Estimated by a model fitted to DFT

[ML-hybrid DFT (HSE06)] C (Fd3̄m), Mn on a lattice site adjacent to As on a lattice site: association energy (positive means attraction) for As_C⁺¹ + Mn_C⁻¹ -> (As_C–Mn_C)⁰ = 2.06 eV
[ML-hybrid DFT (HSE06)] alpha-aluminium oxide, Cu_i-Nb_Al (remark: shallow levels aren't counted): (+2/+1) thermodynamic transition level above the valence band edge = 4.37 eV